# Values estimated by a neural network for known or invented materials

ML-r2SCAN meta-GGA gives Ru2Co4AlSi (P4/mmm) an estimated band gap of 0.00 eV.
ML-r2SCAN meta-GGA predicts that CaPt2F3 (P6/mmm) has an estimated band gap of 0.00 eV.
ML-r²SCAN+U+rVV10 predicts that Rb2CrCl5 (P4/mmm, tetragonal) has an estimated band gap of 2.01 eV.
ML-r2SCAN meta-GGA predicts that Rb8Ca4Pa2RuO16 (P-1, triclinic) has an estimated band gap of 0.41 eV.
ML-r2SCAN meta-GGA gives Sm2Pd5Ge5 (P-31m, trigonal) (remark: 4f levels left out) an estimated band gap of 0.00 eV.
ML-r2SCAN meta-GGA predicts that Sc2Be2GeS2Br4Cl4 (P-1) has an estimated band gap of 2.48 eV.
ML-r²SCAN+rVV10 predicts that C18H15BrF3NO (P1, triclinic) has an estimated band gap of 3.55 eV.
ML-r2SCAN meta-GGA gives Dy3Ir3Se8 (Im-3m) (remark: 4f levels left out) an estimated band gap of 0.03 eV.